Neural-network predictions for materials that may not exist (not calculations)

[ML-r²SCAN+rVV10 with HSE06 band edges] AgMg (110)/BP (110) stack: electron injection barrier = 1.31 eV
[ML-r²SCAN+rVV10] stack of two Li2Sn(OH)6 monolayers (remark: this method failed a lab check): ideal work of separation = 0.463 J/m²
[ML-r²SCAN] orthorhombic Mg2 Se3 Sr1 (space group #31): static εr = 11.3
[ML-r²SCAN] Cr86Zr6Fe8 metallic glass (remark: a learned potential made the glass): energy of formation = 0.45 eV per atom
[ML-r²SCAN] K3(S2O7)(HSO4) (space group P21/c): E_form = -1.73 eV per atom
[ML-r²SCAN+D3] a-Ga40Si15Se29Sb16 (remark: a learned potential made the glass): ΔEf = -0.28 eV per atom
[ML-r²SCAN+rVV10 with HSE06 band edges] MgF2 (100) deposited on InS (101): VBM of the film relative to the substrate = -5.70 eV
[ML-r²SCAN+U] tetragonal SrTeO4 (strontium tellurate) (space group #88), single Sr ↔ Te site swap, charge: 0: E_f (close antisite pair) = 5.65 eV
[ML-r²SCAN] ScSn2AsPd6 (space group P4/mmm): free-carrier plasma frequency = 4.29 eV
[ML-r²SCAN with HSE06 band edges] Ag2CdGeTe4 (space group Pmn21), In on Ge's site (remark: further charges may be stable): trap level Et − Ev (0/1-) = 0.04 eV
[ML-r²SCAN] trigonal Ba4 Ir2 O9 (space group #164): predicted bandgap = 0.00 eV
[ML-r²SCAN] Ta5C3N3 (space group Cmcm): intrinsic resistivity at 300 K = 61 μΩ cm
[ML-r²SCAN] orthorhombic In2 O6 Ru1 (space group #60): r2SCAN plasma frequency = 0.64 eV
[ML-r²SCAN] Ga3Ta on top of amorphous Al2O3 (remark: a learned potential made the glass; this method failed a lab check): WF_eff = 4.08 eV
[ML-r²SCAN] tetragonal Bi2 Co2 N3 Ti3 (space group #139): free-carrier plasma frequency = 3.58 eV
[ML-r²SCAN+rVV10] a-Ge7Si5S88 (remark: a learned potential made the glass): energy of formation = -0.10 eV per atom